Crystal & Space group & Functional & Result \\
\hline
tetragonal Mg$_2$SnS$_4$ & P4$_1$22, #91 & ML-r²SCAN & density of states effective mass for electrons 0.56 m_0 \\
rhombohedral MgNpF$_6$ & R-3, #148 & ML-r2SCAN+rVV10 & energy separation to the next conduction band of the same spin 0.02 eV \\